# Approximate values from a learned model (not calculations)

Q: What does ML-r2SCAN+rVV10 give for a (011)-oriented surface of C13H10CdFNO5 (P-1)?
A: The filled surface states above valence top is 0.22 eV.

Task: estimate the ML-r2SCAN result for a (100)-oriented surface of LaTaO4 (Cmc21).
Answer: filled surface states above valence top 0.37 eV